# Approximate values from a learned model (not calculations)

According to an ML model of a learned potential, melt-quenched amorphous Ge33.1Y3.8Sc1.1O38.4N23.5 has a mass density ρ_m of 4.14 g/cc.

At the ML model of a learned potential level, melt-quenched amorphous GaSiSbTeSe (atomic ratio Ga:Si:Sb:Te:Se = 16:12:27:39:6) shows a mass density ρ_m of 5.21 g/cc.